Machine-learning estimates, not calculations

| compound | system | theory | result |
|---|---|---|---|
| wurtzite GaN | substitutional Y on the Ga site and one N atom in an interstitial position side by side | estimated HSE06 | binding energy of the neutral pair 0.32 eV |
| tetragonal GeO2 | As on Ge's site next to Sn on Ge's site | ML-predicted HSE06 | binding energy (attraction positive) for As_Ge(-1) + Sn_Ge(0) → As_Ge–Sn_Ge(-1) 0.01 eV |